Output of a DFT surrogate for possibly hypothetical materials (not simulated directly):

| compound | space group | system | method | result |
|---|---|---|---|---|
| CoH10As4O16 | P-1 | at 300 K | ML-r2SCAN+U | κL (isotopically pure) 2.4 W/m-K |
| CaCO3·H2O | Cmcm | at a temperature of 300 K | ML-DFT (r2SCAN) | κL (isotopically pure) 3.2 W/m-K |
| WPO6 | R-3 | at a temperature of 300 K | ML-DFT (r2SCAN) | κL (isotopically pure) 10 W/m-K |
| HfVN3 | R3c | temperature: 300 | ML-DFT (r2SCAN) | isotropic average of the lattice thermal conductivity tensor at room temperature without isotopic disorder (phonon Boltzmann equation, r2SCAN meta-GGA) 7 W/m-K |
| BaGdInO4 | P21/c | at 300 K | ML-DFT (r2SCAN) | κL (isotopically pure) 2.3 W/m-K |
| ErCoC6N6 | P63/mmc | temperature: 300 | ML-DFT (r2SCAN) | isotropic average of the lattice thermal conductivity tensor at room temperature without isotopic disorder (phonon Boltzmann equation, r2SCAN meta-GGA) 2.7 W/m-K |
| Mg3Be5CdSb2As4 | C2 | temperature: 300 | ML-r2SCAN+rVV10 | isotropic average of the lattice thermal conductivity tensor at room temperature without isotopic disorder (phonon Boltzmann equation, r2SCAN meta-GGA) 4 W/m-K |
| IrSbSiO6 | P312 | temperature: 300 | ML-DFT (r2SCAN) | isotropic average of the lattice thermal conductivity tensor at room temperature without isotopic disorder (phonon Boltzmann equation, r2SCAN meta-GGA) 29 W/m-K |